# Neural-network predictions for real and hypothetical materials

crystal	symmetry	case	method	remark	result
NaClO4	#71	-	ML-r²SCAN+rVV10	-	hole mass 4.8 m_e
Ba2PdH4	#11	-	ML-r²SCAN+rVV10	without LO-TO splitting	highest zone-center phonon frequency 1471 cm⁻¹
Mg0.0625Cd0.125Zn0.8125O/Al0.4375Ga0.5625N interface (substrate: GaN(10−10))	-	-	ML-HSE06 with spin–orbit coupling	this method failed a lab check	hole barrier from the first layer into the second 0.34 eV
Ca4N2BrF	#166	-	ML-TASK	-	predicted band gap 3.56 eV
NbV7Co7CuSn32	P4/mmm	-	ML-r2SCAN	-	plasma frequency 1.68 eV
BaAcB5O10	#19	-	ML-HSE06	-	electronic permittivity 2.76
amorphous gallium silicon barium oxide (Ga0.75Si0.18Ba0.07O1.555)	-	-	ML-r²SCAN+rVV10	a learned potential made the glass	Young's modulus 89 GPa
Al5O12	#5	at 300 K	ML-r²SCAN+U	-	isotopically pure lattice thermal conductivity 10.0 W/(m K)
Pd	#194	Mn at infinite dilution	ML-r2SCAN	-	heat of solution from its element -1.62 eV
Ca0.5Pb0.5TiO3/NaTa0.5Sb0.5O3 on SrZr0.25Sn0.75O3(001)	-	-	an ML model of a dielectric-dependent hybrid with spin–orbit coupling	this method failed a lab check	electron barrier from the first layer into the second 0.68 eV
MgRh on top of α-Ga2O3(0001)	-	-	ML-r2SCAN	-	interface energy -0.47 J/m²
I-42d AgInTe2(001) covered by F-43m TiPtGe(110)	-	-	ML-r²SCAN+rVV10	this method failed a lab check	work of separation 1.85 J/m²
IrSn2 on top of Cd2SeTe(110)	-	-	ML-r2SCAN	-	interface energy 0.80 J/m²
V(110) bonded to SiC(11−20) (4H type)	-	-	ML-r²SCAN+rVV10 with HSE06 band edges	-	electron barrier 1.27 eV
CdZn4Se5	#156	-	ML-r2SCAN	-	predicted band gap 1.36 eV
ZnTe2	#205	(110) surface, from the bulk band edges	ML-r2SCAN	-	ionization potential 4.93 eV
BeCdSi2P4	I-4	Li on Be's site	ML-r²SCAN with HSE06 band edges	further charges may be stable	transition level above valence band (0/-1) 0.06 eV
La0.5Bi0.5ScO3/CaSnO3 interface (substrate: BaTiO3(001))	-	-	an ML model of a dielectric-dependent hybrid with spin–orbit coupling	this method failed a lab check	electron barrier from the first layer into the second -0.61 eV
Na2LiPuS5	#63	-	ML-r2SCAN	-	mean electron effective mass 6.3 electron masses
Mg2RhSi	#194	-	ML-LDA	-	formation energy -0.58 eV per atom
Y2V3SiNiO11	#15	(001) surface	ML-r2SCAN	-	ionization potential 3.85 eV
Ca2ScTaN4	#31	-	ML-r2SCAN	-	static dielectric constant 11.6
YScMgIn	#216	-	ML-r2SCAN	-	plasma frequency 2.83 eV
NbS2/monolayer TiS3 contact	-	-	ML-r²SCAN+rVV10 with HSE06 band edges	this method failed a lab check	electron barrier 0.96 eV